A fitted model's guesses for real and hypothetical materials (not calculations):

We ran ML-r2SCAN with spin–orbit coupling on Mg₃Sc₄ZnO₁₀ (Pnma) and found that its r2SCAN+SOC band gap is 4.0 eV.

We ran ML-r2SCAN with spin–orbit coupling on MgB₂(SO₄)₄ (Fdd2) and found that its r2SCAN+SOC band gap is 7.1 eV.

We ran ML-r2SCAN with spin–orbit coupling on Ca₂Ga₂O₅ (Pnma) and found that its r2SCAN+SOC band gap is 3.1 eV.

We ran ML-r2SCAN with spin–orbit coupling on NaBP (C2/m) and found that its r2SCAN+SOC band gap is 1.1 eV.